# Predictions of a model fitted to DFT for possibly hypothetical materials (not first-principles results)

[ML-DFT (r2SCAN)] tetragonal BeCdGe2Sb4 in I-4: bulk modulus = 51.8 GPa